compound & symmetry & system & method & remark & formation energy at the VBM for charge state +2 [eV] \\
\hline
tetragonal ordered Mg0.2Hg0.4Zn0.4Se & I-4m2, no. 119 & Se monovacancy (V_Se), Δμ at the growth limit of lowest defect ΔH_f & ML-r2SCAN+rVV10 with HSE06 band edges & further charges may be stable & 0.07 \\
orthorhombic Mg7As10 & Fdd2, no. 43 & N substitutional on As (N_As), Δμ at the growth limit of lowest defect ΔH_f & ML-r2SCAN with HSE06 band edges & further charges may be stable & 2.32 \\
hexagonal ZnO (zinc oxide) & P63mc, no. 186 & Cr substitutional on Zn (Cr_Zn), Δμ at the growth limit of lowest defect ΔH_f & ML-r2SCAN with HSE06 band edges & further charges may be stable & -2.56 \\
triclinic Li4WO5 & P-1, no. 2 & Ta substitutional on W (Ta_W), Δμ at the growth limit of lowest defect ΔH_f & ML-r2SCAN with HSE06 band edges & further charges may be stable & 0.12 \\
MgZn2Ru3O9 & C2/c & Ru on Mg's site, in the growth that favours it most & ML-r2SCAN with HSE06 band edges & further charges may be stable & -1.11 \\
monoclinic Ag2MgSiTe2S2 & C2, no. 5 & Te monovacancy (V_Te), Δμ at the growth limit of lowest defect ΔH_f & ML-r2SCAN with HSE06 band edges & further charges may be stable & 1.00 \\
monoclinic YTaO4 (yttrium tantalate) & P2/c, no. 13 & La substitutional on Y (La_Y), Δμ at the growth limit of lowest defect ΔH_f & ML-r2SCAN with HSE06 band edges & further charges may be stable & -0.60 \\
monoclinic BiSe2 (bismuth diselenide) & C2/m, no. 12 & N substitutional on Se (N_Se), Δμ at the growth limit of lowest defect ΔH_f & ML-r2SCAN+rVV10 with HSE06 band edges & further charges may be stable & 3.71 \\
orthorhombic CaSc2O4 (calcium scandate) & Pnma, no. 62 & Cr substitutional on Sc (Cr_Sc), Δμ at the growth limit of lowest defect ΔH_f & ML-r2SCAN with HSE06 band edges & further charges may be stable & -2.28 \\
hexagonal SrCuBi & P63/mmc, no. 194 & Cu self-interstitial (Cu_i), Δμ at the growth limit of lowest defect ΔH_f & ML-r2SCAN with HSE06 band edges & further charges may be stable & 2.37 \\
orthorhombic Sr2SiSe4 & Ama2, no. 40 & Se on the Si site (Se_Si), Δμ at the growth limit of lowest defect ΔH_f & ML-r2SCAN+rVV10 with HSE06 band edges & further charges may be stable & 0.14 \\
Cd4SeS3 & P-43m & interstitial S, in the growth that favours it most & ML-r2SCAN with HSE06 band edges & further charges may be stable & 1.08 \\
monoclinic ZnV2O6 (zinc metavanadate) & C2/m, no. 12 & Li substitutional on Zn (Li_Zn), Δμ at the growth limit of lowest defect ΔH_f & ML-r2SCAN with HSE06 band edges & further charges may be stable & -0.43 \\
tetragonal CdGeAs2 (cadmium germanium arsenide) & I-42d, no. 122 & As self-interstitial (As_i), Δμ at the growth limit of lowest defect ΔH_f & ML-r2SCAN with HSE06 band edges & further charges may be stable & 2.49 \\
orthorhombic BaCaZnP2 & Cmc21, no. 36 & Ba monovacancy (V_Ba), Δμ at the growth limit of lowest defect ΔH_f & ML-r2SCAN with HSE06 band edges & further charges may be stable & 2.75 \\
Ruddlesden-Popper Ca3Ti2O7 & - & N substitutional on O (N_O), Δμ at the growth limit of lowest defect ΔH_f & ML-r2SCAN with HSE06 band edges & further charges may be stable & -1.56 \\
rhombohedral CaZn(CO3)2 & R-3, no. 148 & Ca monovacancy (V_Ca), Δμ at the growth limit of lowest defect ΔH_f & ML-r2SCAN with HSE06 band edges & further charges may be stable & 3.19 \\
Si3BP5 & C222 & P on Si's site, in the growth that favours it most & ML-r2SCAN+rVV10 with HSE06 band edges & further charges may be stable & 0.49 \\
SrCa2P2 & P-3m1 & Sn on Ca's site, in the growth that favours it most & ML-r2SCAN+rVV10 with HSE06 band edges & further charges may be stable & -0.65 \\
rhombohedral KDyS2 & R-3m, no. 166 & O substitutional on S (O_S), Δμ at the growth limit of lowest defect ΔH_f & ML-r2SCAN+rVV10 with HSE06 band edges & further charges may be stable & 1.17 \\
MgZnSe2 & P-4m2 & Ni on Mg's site, in the growth that favours it most & ML-r2SCAN+rVV10 with HSE06 band edges & further charges may be stable & 0.75 \\
tetragonal SrMgAsF & P4/nmm, no. 129 & Sr on the Mg site (Sr_Mg), Δμ at the growth limit of lowest defect ΔH_f & ML-r2SCAN with HSE06 band edges & further charges may be stable & 2.28 \\
Ge(SeO3)2 & Pa-3 & N on O's site, in the growth that favours it most & ML-r2SCAN with HSE06 band edges & further charges may be stable & 1.74 \\
Y2MoO6 & P212121 & interstitial O, in the growth that favours it most & ML-r2SCAN with HSE06 band edges & further charges may be stable & -0.61 \\